Within ML-r2SCAN+rVV10, the CoPt(101)/Au(110) interface (remark: this method failed a lab check) is found to have an ideal work of separation (W_sep) of 2.95 J m⁻².